Estimates for ideal, clean interfaces

Task: estimate the ML-estimated r2SCAN+rVV10 result for cubic TiRe(110) on top of tetragonal Cu2CdSiTe4(110) (remark: this method failed a lab check: work of separation).
Answer: work of separation 2.29 J/m²